Rough figures, taken from calculations and perturbed at random

Task: estimate the approximate DFT-HSE06 result for Mg on Hf's site next to interstitial H in HfO2 (Pca21).
Answer: pair binding energy (Fermi energy at mid-gap, isolated defects minus complex) 0.58 eV

Q: What does approximate DFT-HSE06 give for an oxygen divacancy (V<sub>O</sub>–V<sub>O</sub>) in bromellite (BeO)?
A: The pair binding energy (V<sub>O</sub><sup>×</sup> + V<sub>O</sub><sup>•</sup> -> (V<sub>O</sub>–V<sub>O</sub>)<sup>•</sup>, isolated defects minus complex) is 0.1 eV.

Q: What does approximate DFT-HSE06 give for the vacancy-magnesium pair (V<sub>Ga</sub>–Mg<sub>Ga</sub>) in beta-Ga<sub>2</sub>O<sub>3</sub> (C2/m, No. 12) (remark: Mg_Ga–v_Ga(-4) may not be converged; Mg_Ga–v_Ga can rearrange into a lower defect; v_Ga can rearrange into a lower defect)?
A: The pair binding energy (Mg<sub>Ga</sub>′ + V<sub>Ga</sub>′′′ -> (Mg<sub>Ga</sub>–V<sub>Ga</sub>)′′′′, isolated defects minus complex) is -0.94 eV.

Task: estimate the approximate DFT-HSE06 result for N on S's site next to Re on W's site in 2H-WS2 (P63/mmc) (remark: the donor level of Re_W is probably too deep).
Answer: pair binding energy (N<sub>S</sub>′ + Re<sub>W</sub><sup>•</sup> -> (N<sub>S</sub>–Re<sub>W</sub>)<sup>×</sup>, isolated defects minus complex) 0.36 eV

Task: estimate the approximate DFT-HSE06 result for the scandium-beryllium pair (Sc<sub>Ga</sub>–Be<sub>Ga</sub>) in wurtzite GaN.
Answer: pair binding energy (neutral defects, isolated defects minus complex) 0.63 eV

Q: What does approximate DFT-HSE06 give for the hydrogen-calcium pair (H<sub>i</sub>–Ca<sub>Al</sub>) in alpha-Al<sub>2</sub>O<sub>3</sub> (R-3c, No. 167)?
A: The pair binding energy (neutral defects, isolated defects minus complex) is 6.42 eV.

Q: What does approximate DFT-HSE06 give for Mg on Si's site next to vanadium (V, which isn't a vacancy) on Si's site in 4H-SiC (P63mc)?
A: The pair binding energy (Mg<sub>Si</sub>′′ + vanadium<sub>Si</sub><sup>×</sup> -> (Mg<sub>Si</sub>–vanadium<sub>Si</sub>)′′, isolated defects minus complex) is 0.25 eV.

Task: estimate the approximate DFT-HSE06 result for the scandium-nitrogen pair (Sc<sub>Zr</sub>–N<sub>O</sub>) in m-ZrO<sub>2</sub> (remark: N_O–Sc_Zr(0) is lower with its parts further apart).
Answer: pair binding energy (neutral defects, isolated defects minus complex) 1.61 eV

Q: What does approximate DFT-HSE06 give for the nitrogen-aluminum pair (N<sub>O</sub>–Al<sub>Hf</sub>) in HfZrO<sub>4</sub> (Pc, No. 7) (ordered alloy phase) (remark: Al_Hf–N_O(+4) has rearranged away from the named sites; the host may rearrange around N_O(+5); N_O(+5) may not be converged)?
A: The pair binding energy (Al<sub>Hf</sub>′ + N<sub>O</sub><sup>•••••</sup> -> (Al<sub>Hf</sub>–N<sub>O</sub>)<sup>••••</sup>, isolated defects minus complex) is 3.61 eV.

Q: What does approximate DFT-HSE06 give for the silicon-oxygen pair (Si<sub>N</sub>–O<sub>N</sub>) in beta-Si<sub>3</sub>N<sub>4</sub>?
A: The pair binding energy (O<sub>N</sub><sup>•</sup> + Si<sub>N</sub>′ -> (O<sub>N</sub>–Si<sub>N</sub>)<sup>×</sup>, isolated defects minus complex) is 0.43 eV.

Task: estimate the approximate DFT-HSE06 result for the indium-indium pair (In<sub>Sn</sub>–In<sub>Sn</sub>) in rutile SnO<sub>2</sub>.
Answer: pair binding energy (In<sub>Sn</sub>′ + In<sub>Sn</sub><sup>×</sup> -> (In<sub>Sn</sub>–In<sub>Sn</sub>)′, isolated defects minus complex) 0.74 eV

Task: estimate the approximate DFT-HSE06 result for the vacancy-oxygen pair (V<sub>N</sub>–O<sub>N</sub>) in sinoite (Si<sub>2</sub>N<sub>2</sub>O) (remark: v_N can rearrange into a lower defect).
Answer: pair binding energy (O<sub>N</sub><sup>×</sup> + V<sub>N</sub>′ -> (O<sub>N</sub>–V<sub>N</sub>)′, isolated defects minus complex) 1.38 eV

Q: What does approximate DFT-HSE06 give for Na on Zn's site next to a vacancy of S in zinc-blende ZnS (F-43m)?
A: The pair binding energy (Na<sub>Zn</sub>′ + V<sub>S</sub><sup>×</sup> -> (Na<sub>Zn</sub>–V<sub>S</sub>)′, isolated defects minus complex) is 0.97 eV.

Q: What does approximate DFT-HSE06 give for the vacancy-phosphorus pair (V<sub>O</sub>–P<sub>Ge</sub>) in α-quartz GeO<sub>2</sub> (P3<sub>1</sub>21, No. 152) (remark: P_Ge–v_O(0) is lower with its parts further apart)?
A: The pair binding energy (P<sub>Ge</sub><sup>•</sup> + V<sub>O</sub><sup>×</sup> + e⁻ -> (P<sub>Ge</sub>–V<sub>O</sub>)<sup>×</sup>, isolated defects minus complex) is -0.24 eV.

Q: What does approximate DFT-HSE06 give for the vacancy-hafnium pair (V<sub>Si</sub>–Hf<sub>Si</sub>) in alpha-quartz SiO<sub>2</sub> (P3<sub>2</sub>21, No. 154) (remark: a lower state of Hf_Si–v_Si(+1) may be missing; Hf_Si–v_Si can rearrange into a lower defect)?
A: The pair binding energy (Hf<sub>Si</sub><sup>×</sup> + V<sub>Si</sub><sup>×</sup> + h⁺ -> (Hf<sub>Si</sub>–V<sub>Si</sub>)<sup>•</sup>, isolated defects minus complex) is 3.33 eV.

Q: What does approximate DFT-HSE06 give for the silicon-oxygen pair (Si<sub>In</sub>–O<sub>P</sub>) in cubic InP (F-43m, No. 216)?
A: The pair binding energy (Fermi energy at the valence band edge, isolated defects minus complex) is 0.23 eV.

Q: What does approximate DFT-HSE06 give for the titanium-carbon pair (Ti<sub>Mo</sub>–C<sub>S</sub>) in molybdenite (MoS<sub>2</sub>) (P6<sub>3</sub>/mmc, No. 194)?
A: The pair binding energy (C<sub>S</sub><sup>×</sup> + Ti<sub>Mo</sub><sup>×</sup> -> (C<sub>S</sub>–Ti<sub>Mo</sub>)<sup>×</sup>, isolated defects minus complex) is 0.07 eV.

Q: What does approximate DFT-HSE06 give for the silicon-nitrogen pair (Si<sub>Hf</sub>–N<sub>O</sub>) in HfSiO<sub>4</sub> (I4<sub>1</sub>/amd, No. 141)?
A: The pair binding energy (neutral defects, isolated defects minus complex) is 0.87 eV.

Task: estimate the approximate DFT-HSE06 result for the hydrogen-tungsten pair (H<sub>i</sub>–W<sub>In</sub>) in InGaZnO<sub>4</sub> (P2/m, No. 10) (ordered alloy phase).
Answer: pair binding energy (W<sub>In</sub><sup>••</sup> + H<sub>i</sub><sup>•</sup> -> (W<sub>In</sub>–H<sub>i</sub>)<sup>•••</sup>, isolated defects minus complex) -0.17 eV

Task: estimate the approximate DFT-HSE06 result for the sodium-lanthanum pair (Na<sub>Ca</sub>–La<sub>Ca</sub>) in α-CaF<sub>2</sub>.
Answer: pair binding energy (La<sub>Ca</sub><sup>•</sup> + Na<sub>Ca</sub>′ -> (La<sub>Ca</sub>–Na<sub>Ca</sub>)<sup>×</sup>, isolated defects minus complex) 1.01 eV

Task: estimate the approximate DFT-HSE06 result for the carbon-tin pair (C<sub>i</sub>–Sn<sub>Si</sub>) in diamond cubic Si (Fd-3m, No. 227).
Answer: pair binding energy (Sn<sub>Si</sub><sup>×</sup> + C<sub>i</sub><sup>×</sup> -> (Sn<sub>Si</sub>–C<sub>i</sub>)<sup>×</sup>, isolated defects minus complex) 0.46 eV

Q: What does approximate DFT-HSE06 give for the phosphorus-germanium pair (P<sub>C</sub>–Ge<sub>C</sub>) in cubic diamond (C)?
A: The pair binding energy (neutral defects, isolated defects minus complex) is -1.53 eV.

Task: estimate the approximate DFT-HSE06 result for the lithium-beryllium pair (Li<sub>Al</sub>–Be<sub>Al</sub>) in 2H-AlN.
Answer: pair binding energy (Be<sub>Al</sub><sup>×</sup> + Li<sub>Al</sub><sup>•</sup> -> (Be<sub>Al</sub>–Li<sub>Al</sub>)<sup>•</sup>, isolated defects minus complex) 0.07 eV

Q: What does approximate DFT-HSE06 give for the zirconium-silicon pair (Zr<sub>Y</sub>–Si<sub>Y</sub>) in cubic Y<sub>2</sub>O<sub>3</sub>?
A: The pair binding energy (Si<sub>Y</sub>′ + Zr<sub>Y</sub><sup>×</sup> -> (Si<sub>Y</sub>–Zr<sub>Y</sub>)′, isolated defects minus complex) is 0.46 eV.